Machine-learning estimates, not calculations

At the surrogate DFT-HSE06 level, Br on N's site next to Na on Al's site in wurtzite AlN (space group P63mc) (remark: shallow levels aren't counted) shows a (+1/0) defect level above the top of the valence band of 0.89 eV.
At the ML-predicted DFT-HSE06 level, Na on La's site next to W on La's site in hexagonal La2O3 (space group P-3m1) (remark: shallow levels aren't counted) shows a (-4/-5) defect level above the top of the valence band of 5.08 eV.
At the estimated DFT-HSE06 level, Nb on Ga's site next to a vacancy of O in β-Ga2O3 (space group C2/m) (remark: shallow levels aren't counted) shows a (+1/0) defect level above the top of the valence band of 3.42 eV.
At the ML-estimated DFT-HSE06 level, a defect pair of a Lu dopant on a Hf site and Fe at an interstitial site in monoclinic hafnium oxide (remark: shallow levels aren't counted) shows a (+2/+1) defect level above the top of the valence band of 2.1 eV.
At the ML-DFT-HSE06 level, a defect pair of Cu at an interstitial site and an O interstitial in θ-alumina (space group C2/m) (remark: shallow levels aren't counted) shows a (+1/0) defect level above the top of the valence band of 2.69 eV.
At the ML-DFT-HSE06 level, Ag on Si's site next to interstitial C in diamond cubic Si (space group Fd-3m) (remark: shallow levels aren't counted) shows a (-1/-2) defect level above the top of the valence band of 1.14 eV.
According to estimated DFT-HSE06, a defect pair of N on a lattice site and Mn at an interstitial site in diamond (carbon) (remark: shallow levels aren't counted) has a (+2/+1) defect level above the top of the valence band of 1.04 eV.
At the ML-predicted DFT-HSE06 level, a defect pair of a Si dopant on a W site and a Ta dopant on a W site in 2H-tungsten diselenide (space group P6_3/mmc) (remark: shallow levels aren't counted) shows a (-1/-2) defect level above the top of the valence band of 0.88 eV.
At the ML-estimated DFT-HSE06 level, a defect pair of a vacant Ge site and Li at an interstitial site in zinc-blende Si0.5Ge0.5 (ordered alloy) (remark: shallow levels aren't counted) shows a (0/-1) defect level above the top of the valence band of 0.35 eV.
According to ML-predicted DFT-HSE06, a defect pair of a P dopant on a Zr site and a Si dopant on a Hf site in ordered Hf0.5Zr0.5O2 (space group Pc) (ordered alloy) (remark: shallow levels aren't counted) has a (+1/-1) defect level above the top of the valence band of 4.36 eV.
According to ML-estimated DFT-HSE06, a defect pair of a C dopant on a Zr site and a Li dopant on a Zr site in monoclinic zirconia (space group P2_1/c) (remark: shallow levels aren't counted) has a (+2/+1) defect level above the top of the valence band of 0.58 eV.
At the estimated DFT-HSE06 level, a defect pair of a vacant Si site and Co at an interstitial site in 4H-silicon carbide (space group P6_3mc) (remark: shallow levels aren't counted) shows a (+1/0) defect level above the top of the valence band of 0.9 eV.